{"compound": "NiGa2", "space_group": "Fm-3m", "method": "ML-r2SCAN meta-GGA", "Debye temperature [K]": 330}
{"compound": "Cu3MnCr2Se6", "space_group": "C2/m", "method": "ML-r2SCAN meta-GGA", "Debye temperature [K]": 267}
{"compound": "La5CuGe4", "space_group": "No. 123", "method": "ML-r2SCAN meta-GGA", "Debye temperature [K]": 234}
{"compound": "Ba2LuBiO6", "space_group": "No. 148", "method": "ML-r2SCAN meta-GGA", "Debye temperature [K]": 386}
{"compound": "Ni3PtSi2", "space_group": "No. 12", "method": "ML-r2SCAN meta-GGA", "Debye temperature [K]": 387}
{"compound": "AuNiCoS4", "space_group": "Imma", "method": "ML-r2SCAN meta-GGA", "Debye temperature [K]": 324}
{"compound": "AlCo2BiN", "space_group": "No. 63", "method": "ML-r2SCAN meta-GGA", "Debye temperature [K]": 306}
{"compound": "Zr4Rh", "space_group": "I4/mmm", "method": "ML-r2SCAN meta-GGA", "Debye temperature [K]": 297}